Rough figures, taken from calculations and perturbed at random.

With approximate r2SCAN, the acceptor ionization energy (0/−) for Li on Be's site next to a vacancy of Be in wurtzite BeO (P63mc) (remark: Li_Be–v_Be can rearrange into a lower defect) is 1.41 eV.
For vacancy-mediated Sn diffusion on the W sublattice in bcc wolfram, approximate r2SCAN gives the highest solute-jump saddle-point energy E$_{sp}$ as 0.08 eV.
At the approximate HSE06 level, the complex binding energy (neutral defects, isolated defects minus complex) for S on Ge's site next to Si on Ge's site in diamond-cubic Ge (Fd-3m) is about 0.50 eV.
Question: For SrPd$_2$(110) on CoSi(110), what is the work of interfacial separation in approximate r2SCAN+rVV10? Answer: 2.69 J/m².
The approximate r2SCAN (VASP, unrelaxed) shift in the Schottky barrier for electrons for Ga in a void of the film (site 1, with 3 Ti and 5 Ge as neighbours) at a contact of amorphous Ti0.50Ge0.50 on Ge, sample 1 is about -0.12 eV.
Using approximate r2SCAN, we find that the complex binding energy (Al$_\text{Si}^{-}$ + K$_\text{i}^{+}$ → (Al$_\text{Si}$–K$_\text{i}$)$^{0}$, isolated defects minus complex) for a complex of Si-site Al and a K interstitial (Al$_\text{Si}$–K$_\text{i}$) in alpha-quartz silicon(IV) oxide is 1.34 eV.
The interfacial segregation energy relative to bulk Si$_{0.75}$Ge$_{0.25}$ for interstitial Br at the Si/Si$_{0.75}$Ge$_{0.25}$(001) interface (0.83×10¹⁴ cm⁻²) (remark: the alloy is an ordered stand-in), according to approximate r2SCAN, is about -0.1 eV.
If approximate r2SCAN with HSE06 band edges is used for Cu2Sb on Si(110) (remark: this method failed its lab check), the resulting E$_c$ − E$_F$ at the interface is about 0.58 eV.
The approximate HSE06 + spin-orbit coupling result for the conduction-band offset (Zn$_{0.0625}$Mg$_{0.9375}$Se minus Hg$_{0.25}$Cd$_{0.75}$S) of the Cd$_{0.75}$Hg$_{0.25}$S–Mg$_{0.9375}$Zn$_{0.0625}$Se heterointerface on a (001) InP substrate is about 1.65 eV.
System: substitutional Ga on Si site 2 of plane 3, with 4 Si nearest neighbors, in sample 22 of an amorphous Ti$_{0.50}$Si$_{0.50}$ contact to Si; functional: approximate r2SCAN (VASP, relaxed, force limit: 0.01); shift in the Schottky barrier for electrons: about 0.6 eV.
